Formula  Functional  Remark  Result
junction between InP0.25As0.75 and Cd0.6875Hg0.3125S on InAs(001)  ML-HSE06 with spin–orbit coupling  this method failed a lab check  ΔE_c (Hg0.3125Cd0.6875S relative to InAs0.75P0.25) -0.02 eV
junction between GaAs and Ga0.75Al0.25Sb on GaSb(001)  ML-HSE06 with spin–orbit coupling  this method failed a lab check  ΔE_c (Al0.25Ga0.75Sb relative to GaAs) 0.96 eV
junction between In0.0625Al0.5Ga0.4375As0.1875Sb0.8125 and In0.625Al0.0625Ga0.3125As on In0.875Al0.125As(001)  ML-HSE06 with spin–orbit coupling  this method failed a lab check  ΔE_c (In0.625Al0.0625Ga0.3125As relative to In0.0625Al0.5Ga0.4375As0.1875Sb0.8125) -1.11 eV
junction between Ge0.3125Si0.6875 and Sn0.03125Ge0.96875 on Si0.5Ge0.5(001)  ML-HSE06 with spin–orbit coupling  this method failed a lab check  ΔE_c (Ge0.96875Sn0.03125 relative to Si0.6875Ge0.3125) 0.38 eV
junction between GaAs and Al0.3125Ga0.6875As0.75P0.25 on GaAs(001)  ML-HSE06 with spin–orbit coupling  this method failed a lab check  ΔE_c (Al0.3125Ga0.6875As0.75P0.25 relative to GaAs) 0.31 eV
junction between InP and In0.625Al0.375As0.4375P0.5625 on GaAs(110)  ML-HSE06 with spin–orbit coupling  this method failed a lab check  ΔE_c (In0.625Al0.375As0.4375P0.5625 relative to InP) 0.26 eV
MgS0.5Se0.4375Te0.0625/In0.125Al0.875As on InP(001)  ML-HSE06 with spin–orbit coupling  this method failed a lab check  ΔE_c (In0.125Al0.875As relative to MgS0.5Se0.4375Te0.0625) -0.20 eV
junction between Ga0.75In0.25As and Ga0.1875Al0.8125As on InP(001)  ML-HSE06 with spin–orbit coupling  this method failed a lab check  ΔE_c (Al0.8125Ga0.1875As relative to In0.25Ga0.75As) 0.62 eV
junction between In0.375Ga0.625As0.5625Sb0.4375 and AlAs on In0.375Al0.625As(001)  ML-HSE06 with spin–orbit coupling  this method failed a lab check  ΔE_c (AlAs relative to In0.375Ga0.625As0.5625Sb0.4375) 0.27 eV
junction between Ga0.625In0.375As and Al0.3125In0.6875P on GaAs0.875Sb0.125(001)  ML-HSE06 with spin–orbit coupling  this method failed a lab check  ΔE_c (In0.6875Al0.3125P relative to In0.375Ga0.625As) 0.66 eV
junction between In0.25Al0.75As0.1875Sb0.8125 and InAs on AlP0.3125Sb0.6875(001)  ML-HSE06 with spin–orbit coupling  this method failed a lab check  ΔE_c (InAs relative to In0.25Al0.75As0.1875Sb0.8125) -1.19 eV
Si0.25Ge0.75/Si0.90625Sn0.09375 on Si0.75Ge0.25(001)  ML-HSE06 with spin–orbit coupling  this method failed a lab check  ΔE_c (Si0.90625Sn0.09375 relative to Si0.25Ge0.75) -0.30 eV